platinum nickel chloride PtNiCl$_6$ in P-1
functional: ML-HSE06 hybrid DFT
estimated electronic band gap: 2.9 eV